tetragonal Ni₃P (100) contact to half-Heusler VFeSb (110); ML-r2SCAN+rVV10 with HSE06 band edges (remark: this method failed a lab check); n-type Schottky barrier: 0.69 eV
Ba₂Pt₃Zn₅ (Ibam), (110) face; ML-r²SCAN; work function: 3.10 eV
CsHf4ON5 (R-3m), neutral N vacancy, N-rich; ML-r²SCAN; E_f: 4.10 eV
Nb2Ru2Zn (Cmcm), neutral Ru vacancy, Ru-rich; ML-r²SCAN; E_f: 2.13 eV
In0.3125Al0.3125Ga0.375As0.25P0.75/Al0.8125Ga0.1875As on GaAs(001); ML-HSE06 + spin-orbit coupling (remark: this method failed a lab check); valence band offset Ev(In₀.₃₁₂₅Al₀.₃₁₂₅Ga₀.₃₇₅As₀.₂₅P₀.₇₅) − Ev(Al₀.₈₁₂₅Ga₀.₁₈₇₅As): -0.03 eV
ZnMoO₄ (P2/c), (011) face, from the bulk band edges; ML-r²SCAN; ionization energy: 7.44 eV
Zn₅O₄ (P-3m1); ML-r²SCAN (remark: without LO-TO splitting); highest phonon wavenumber at q = 0 (without LO–TO splitting): 561 cm⁻¹
fcc Pt (100) contact to pyrite-type RuTe₂ (110); ML-r2SCAN+rVV10 with HSE06 band edges (remark: this method failed a lab check); n-type Schottky barrier: -0.29 eV
Ti₅Sn₃ (P6₃/mcm), (10-11) face; ML-LDA; work function: 4.11 eV
YAlO3 (Pnma), (121) surface; an ML model of the study of adsorption in HSE06 (starting from r2SCAN's structures); HSE06 adsorption energy of OH: 0.96 eV
cubic KCl (100)/cubic AgCl (100) heterojunction; ML-r2SCAN+rVV10 with HSE06 band edges; valence band offset Ev(KCl) − Ev(AgCl): -2.03 eV
GaAs0.6875P0.3125/Si0.21875Ge0.78125 on Si(001); ML-HSE06 + spin-orbit coupling (remark: this method failed a lab check); valence band offset Ev(GaAs₀.₆₈₇₅P₀.₃₁₂₅) − Ev(Si₀.₂₁₈₇₅Ge₀.₇₈₁₂₅): -0.51 eV
CsAu(SO4)2 (C2/m); ML-HSE; high-frequency dielectric constant: 2.80
Mg5InGa6 (P3m1); ML-r²SCAN; elastic shear modulus: 15.9 GPa
Tb₃ONSe₂ (C2/m), substitutional sulfur impurity at the selenium site; ML-DD-RSH-CAM (remark: further charges may be stable; 4f levels left out); (+/0) thermodynamic transition level above the valence band edge: 0.45 eV
a-Y₀.₇Hf₀.₃O₁.₄₁N₀.₁₆ on GaN; ML-r2SCAN with hybrid band edges (remark: a learned potential made the glass; this method failed a lab check); conduction band offset Ec(Y₀.₇Hf₀.₃O₁.₄₁N₀.₁₆) − Ec(GaN): 1.45 eV
Ag₄Ac₉HO₁₆ (P4/nmm); ML-r²SCAN; formation energy from the elements: -2.79 eV atom⁻¹
I4/mmm In(101) on R-3c AlF3(10-14); ML-r2SCAN+rVV10 with HSE06 band edges (remark: this method failed a lab check); n-type Schottky barrier: 1.64 eV
As3Se2 (Aem2), Se and As on each other's sites, charge: 0; ML-r²SCAN; defect formation energy E_form of a closely spaced antisite pair: 0.99 eV
amorphous Si₂₀La₁₂.₂Ti₄.₈O₅₂.₉N₁₀.₁; an ML model of a learned potential; mass per unit volume: 4.11 g/cc
barium-antimony glass (79 at.% Ba and 21 at.% Sb); ML-r2SCAN+rVV10 (remark: a learned potential made the glass); density (d): 4.81 g/cc
amorphous Si₁₇.₄Y₁₇La₅.₁O₄₆N₁₄.₅; ML-r2SCAN with HSE06's shift (remark: a learned potential made the glass; this method failed a lab check); predicted Tauc gap energy ET: 4.52 eV
ordered K₀.₇₅Na₀.₂₅TaN₂ (I-42d), sodium vacancy; ML-r2SCAN with HSE06 band edges (remark: further charges may be stable); (+/0) thermodynamic transition level above the valence band edge: 0.25 eV
Ba₂Bi₂O₅ (P2₁/c), substitutional arsenic impurity at the bismuth site; ML-r2SCAN with HSE06 band edges (remark: further charges may be stable); (+/0) thermodynamic transition level above the valence band edge: 0.99 eV
Al₈Cr₄Sb₆O₂₇ (Pm-3m); ML-r²SCAN; formation energy from the elements: -2.39 eV atom⁻¹
Mg₅Pd₅Sb (P3m1), (11-20) face; ML-r2SCAN+rVV10; work function: 4.17 eV
Co(B) alloy at 550 K; ML-r²SCAN; Gibbs energy of GB segregation: -1.47 eV
Hf₆CrTe₂O₂₁ (I-43d), neutral oxygen vacancy, O-rich; ML-r2SCANh; E_f: 2.04 eV
Sr2FeRhO6 (Fm-3m), neutral O vacancy, O-rich; ML-r²SCAN; E_f: 2.13 eV
La₂Pd₂O₅ (P4₂/m), (100) face; ML-r2SCAN+rVV10; ionization energy: 4.57 eV
Al (001)/SrO (110) stack; ML-r2SCAN+rVV10 (remark: this method failed a lab check); work of interfacial separation per unit area: 1.65 J/m2
Ag2Al2TeSe3 (C2), Ag vacancy; ML-HSE (remark: further charges may be stable); (0/−) thermodynamic transition level above the valence band edge: 0.12 eV